Surrogate-model predictions

When PtTe2 (0001) on top of NbAs (101) is calculated with ML-r2SCAN+rVV10, the W_sep is 1 J/m^2.
When NbSe2 (0001) on top of TlErS2 (0001) is calculated with ML-r2SCAN+rVV10 (remark: this method failed a lab check: work of separation), the W_sep is 0.26 J/m^2.
We ran ML-r2SCAN+rVV10 on Sr3Sn2O7 (100) on top of Mg2Sn (111) and found that its W_sep is 1.17 J/m^2.
When BeSe (111)A on top of Rb2Te (111) is calculated with ML-r2SCAN+rVV10, the W_sep is 0.42 J/m^2.
When the Li (110)/corundum-structured Al2O3 (01−12) interface is calculated with ML-r2SCAN+rVV10 (remark: this method failed a lab check: a work of adhesion's change between two substrates), the W_sep is 1.22 J/m^2.
When TiAl (101) on top of AgAlTe2 (101) is calculated with ML-r2SCAN+rVV10 (remark: this method failed a lab check: work of separation), the W_sep is 1.46 J/m^2.
When YH2 (110) on top of GaF3 (01-12) is calculated with ML-r2SCAN+rVV10 (remark: this method failed a lab check: work of separation), the W_sep is 2.8 J/m^2.
We ran ML-r2SCAN+rVV10 on ScAl3 (110) on top of WSe2 (0001) (remark: this method failed a lab check: work of separation) and found that its W_sep is 0.64 J/m^2.